Approximate values: calculated results with some random noise added.

Here the energy change on moving the impurity from bulk germanium to the interface for substitutional Te on Ge or Si sites at the Si$_{0.5}$Ge$_{0.5}$/Ge(001) interface (1.55·10¹⁴ at./cm²) (remark: the alloy is an ordered stand-in) is given by approximate HSE06 as about -0.21 eV.
The approximate r2SCAN result for the energy change on moving the impurity from bulk silicon to the interface of Cl_i at the Si$_{0.5}$Ge$_{0.5}$/Si(111) heterointerface (0.65·10¹⁴ at./cm²) (remark: the alloy is an ordered stand-in) is about -0.36 eV.
We report the approximate r2SCAN interface segregation energy with respect to a bulk-like site in GaN for Sc substituting for Al or Ga at the AlN/GaN(0001) interface (2.85·10¹⁴ at./cm²) as about -0.11 eV.
Approximate r2SCAN predicts the energy change on moving the impurity from bulk silicon to the interface for Sb in place of Ge or Si at the interface of Si0.75Ge0.25 on Si(001) (1.69×10¹⁴ per cm²) (remark: the alloy is an ordered stand-in) to be about 0.00 eV.
With the approximate r2SCAN functional, the interface segregation energy with respect to a bulk-like site in GaP for Br_i at the GaP/Si(001) heterointerface (0.84·10¹⁴ at./cm²) works out to about -0.24 eV.
In this work, the interface segregation energy with respect to a bulk-like site in In$_{0.5}$Al$_{0.5}$As for Sc in place of Al or In at the interface of In0.5Al0.5As on InP(001) (0.72×10¹⁴ per cm²) at the approximate r2SCAN level is about -0.13 eV.
